Neural-network predictions for materials that may not exist (not simulated directly).

We ran ML-r2SCAN meta-GGA on Gd2TiO6 in C2/c (remark: without LO-TO splitting) and found that its maximum zone-center phonon frequency (no LO-TO splitting) is 927 cm-1.
When Ba5Sn3 in I4/mcm is calculated with ML-r2SCAN meta-GGA (remark: without LO-TO splitting), the maximum zone-center phonon frequency (no LO-TO splitting) is 143 cm-1.
When Ca3GaP3 in Cmce is calculated with ML-r2SCAN meta-GGA (remark: without LO-TO splitting), the maximum zone-center phonon frequency (no LO-TO splitting) is 354 cm-1.
When CuSiO3 in P2_1/m is calculated with ML-r2SCAN+U (remark: without LO-TO splitting), the maximum zone-center phonon frequency (no LO-TO splitting) is 1068 cm-1.
When HgBe7Te8 in P63/m is calculated with ML-r2SCAN+rVV10 (remark: without LO-TO splitting), the maximum zone-center phonon frequency (no LO-TO splitting) is 550 cm-1.
We ran ML-r2SCAN meta-GGA on Zn2Ni3SbO8 in P4_332 (remark: without LO-TO splitting) and found that its maximum zone-center phonon frequency (no LO-TO splitting) is 685 cm-1.
When BeP6N12H4 in Cmce is calculated with ML-r2SCAN meta-GGA (remark: without LO-TO splitting), the maximum zone-center phonon frequency (no LO-TO splitting) is 3423 cm-1.
When BaZn2F6 in Pca21 is calculated with ML-r2SCAN+U (remark: without LO-TO splitting), the maximum zone-center phonon frequency (no LO-TO splitting) is 495 cm-1.
We ran ML-r2SCAN meta-GGA on Na2Pb2Ge2O7 in P-3 (remark: without LO-TO splitting) and found that its maximum zone-center phonon frequency (no LO-TO splitting) is 849 cm-1.
When SnIrSbO6 in P-31c is calculated with ML-r2SCAN meta-GGA (remark: without LO-TO splitting), the maximum zone-center phonon frequency (no LO-TO splitting) is 701 cm-1.
When Cu3NbO3Se in P-4 is calculated with ML-r2SCAN+rVV10 (remark: without LO-TO splitting), the maximum zone-center phonon frequency (no LO-TO splitting) is 768 cm-1.
When PdV2O7 in P2_1/c is calculated with ML-r2SCAN meta-GGA (remark: without LO-TO splitting), the maximum zone-center phonon frequency (no LO-TO splitting) is 1000 cm-1.